Estimates for ideal, clean interfaces

crystal & theory & remark & result \\
\hline
Pm-3m Ni3Ge(100) on P63mc MoN(10-10) & ML-r2SCAN+rVV10 & - & ideal work of separation (W$_{sep}$) 4.3 J/m² \\
BaTiO$_{3}$(100) [P4mm] deposited on SiO$_{2}$(100) [P4$_{1}$2$_{1}$2] & ML-r2SCAN+rVV10 & - & ideal work of separation (W$_{sep}$) 2.8 J/m² \\
Im-3m Nb(100) on P42/mnm Bi2MgO6(110) & ML-r2SCAN+rVV10 & this method failed a lab check: work of separation & ideal work of separation (W$_{sep}$) 8.2 J/m² \\
ErMg(111) [Pm$\bar{3}$m] deposited on Co(110) [Fm$\bar{3}$m] & ML-r2SCAN+rVV10 & - & ideal work of separation (W$_{sep}$) 3.4 J/m² \\
TaAs(103) [I4$_{1}$md] deposited on Ti$_{5}$Si$_{3}$(10$\bar{1}$0) [P6$_{3}$/mcm] & ML-r2SCAN+rVV10 & - & ideal work of separation (W$_{sep}$) 3.4 J/m² \\
NbSb$_{2}$(001) [C2/m] deposited on Li$_{2}$PdO$_{2}$(001) [Immm] & ML-r2SCAN+rVV10 & this method failed a lab check: work of separation & ideal work of separation (W$_{sep}$) 1.3 J/m² \\
TiRe(110) [Pm$\bar{3}$m] deposited on SnO$_{2}$(110) [P4$_{2}$/mnm] & ML-r2SCAN+rVV10 & this method failed a lab check: work of separation & ideal work of separation (W$_{sep}$) 3.1 J/m² \\
Co$_{2}$MnGa(110) [Fm$\bar{3}$m] deposited on LaH$_{2}$(111) [Fm$\bar{3}$m] & ML-r2SCAN+rVV10 & - & ideal work of separation (W$_{sep}$) 2.2 J/m² \\
P4/mmm MnAl(001) on Im-3m Na(100) & ML-r2SCAN+rVV10 & - & ideal work of separation (W$_{sep}$) 1.2 J/m² \\
LaCd(100) [Pm$\bar{3}$m] deposited on BaTe(100) [Fm$\bar{3}$m] & ML-r2SCAN+rVV10 & this method failed a lab check: work of separation & ideal work of separation (W$_{sep}$) 0.8 J/m² \\
Cmcm CaAg(001) on Pmmn TaNi3(100) & ML-r2SCAN+rVV10 & - & ideal work of separation (W$_{sep}$) 2.5 J/m² \\
TmAu(100) [Pm$\bar{3}$m] deposited on WB(001) [I4$_{1}$/amd] & ML-r2SCAN+rVV10 & - & ideal work of separation (W$_{sep}$) 3.6 J/m² \\
Fddd TiSi2(001) on P6322 Ni3N(0001) & ML-r2SCAN+rVV10 & - & ideal work of separation (W$_{sep}$) 4.8 J/m² \\
Fm-3m Ir(111) on Fm-3m ScSb(100) & ML-r2SCAN+rVV10 & - & ideal work of separation (W$_{sep}$) 3 J/m² \\
Tl(0001)/C-terminated ζ-Fe2N-structured W$_{2}$C(110) stack & ML-r2SCAN+rVV10 & this method has passed no lab check, and failed one on pairs that react & separation work 1.5 J/m² \\
Sr(001) on ZrO2(210) (polar orthorhombic hafnia structure) & ML-r2SCAN+rVV10 & this method failed a lab check: a work of adhesion's change between two substrates & separation work 1.3 J/m² \\
Cr$_{2}$AlC(0001) [P6$_{3}$/mmc] deposited on GaF$_{3}$(0001) [R$\bar{3}$c] & ML-r2SCAN+rVV10 & this method failed a lab check: work of separation & ideal work of separation (W$_{sep}$) 2.1 J/m² \\
RuO$_{2}$(100) [P4$_{2}$/mnm] deposited on Cr$_{3}$C(010) [Pnma] & ML-r2SCAN+rVV10 & - & ideal work of separation (W$_{sep}$) 6 J/m² \\
SrNbO$_{3}$(010) [Pnma] deposited on TiGa$_{3}$(001) [I4/mmm] & ML-r2SCAN+rVV10 & - & ideal work of separation (W$_{sep}$) 2.3 J/m² \\
Os(0001) [P6$_{3}$/mmc] deposited on AgScO$_{2}$(01$\bar{1}$2) [R$\bar{3}$m] & ML-r2SCAN+rVV10 & this method failed a lab check: work of separation & ideal work of separation (W$_{sep}$) 1.6 J/m² \\
Ca(100) [Fm$\bar{3}$m] deposited on Y$_{2}$BiO$_{2}$(103) [I4/mmm] & ML-r2SCAN+rVV10 & - & ideal work of separation (W$_{sep}$) 1.4 J/m² \\
PtSn(10$\bar{1}$0) [P6$_{3}$/mmc] deposited on RbSmSe$_{2}$(10$\bar{1}$1) [R$\bar{3}$m] & ML-r2SCAN+rVV10 & this method failed a lab check: work of separation & ideal work of separation (W$_{sep}$) 0.6 J/m² \\
ZrSiS(001) [P4/nmm] deposited on Cd(0001) [P6$_{3}$/mmc] & ML-r2SCAN+rVV10 & - & ideal work of separation (W$_{sep}$) 0.6 J/m² \\
Fm-3m Co2FeAl(111) on Pnma BaSi2O5(100) & ML-r2SCAN+rVV10 & this method failed a lab check: work of separation & ideal work of separation (W$_{sep}$) 0.3 J/m² \\
W$_{2}$C(010) [Pbcn] deposited on Ag$_{2}$O(110) [Pn$\bar{3}$m] & ML-r2SCAN+rVV10 & this method failed a lab check: work of separation & ideal work of separation (W$_{sep}$) 3.8 J/m² \\
Sr(10$\bar{1}$0) [P6$_{3}$/mmc] deposited on C(0001) [P6$_{3}$/mmc] & ML-r2SCAN+rVV10 & - & ideal work of separation (W$_{sep}$) 0.8 J/m² \\
P-3m1 PtTe2(0001) on I4/mmm Pa(101) & ML-r2SCAN+rVV10 & - & ideal work of separation (W$_{sep}$) 2.1 J/m² \\
Nb$_{5}$Te$_{4}$(100) [I4/m] deposited on Mo$_{3}$Te$_{4}$(10$\bar{1}$1) [R$\bar{3}$] & ML-r2SCAN+rVV10 & - & ideal work of separation (W$_{sep}$) 0.3 J/m² \\
Sn(110) [I4$_{1}$/amd] deposited on Cd(10$\bar{1}$1) [P6$_{3}$/mmc] & ML-r2SCAN+rVV10 & - & ideal work of separation (W$_{sep}$) 1.2 J/m² \\
ZnF2 (101) [P4_2/mnm] on a LiCoO2 (0001) [R-3m] substrate & ML-r2SCAN+rVV10 & - & ideal work of separation (W$_{sep}$) 1 J/m² \\
Cu$_{6}$Sn$_{5}$(001) [C2/c] deposited on Nb$_{2}$Se(001) [C2/m] & ML-r2SCAN+rVV10 & - & ideal work of separation (W$_{sep}$) 1.2 J/m² \\
NdPt$_{2}$(100) [Fd$\bar{3}$m] deposited on TiTc(100) [Pm$\bar{3}$m] & ML-r2SCAN+rVV10 & - & ideal work of separation (W$_{sep}$) 4.1 J/m² \\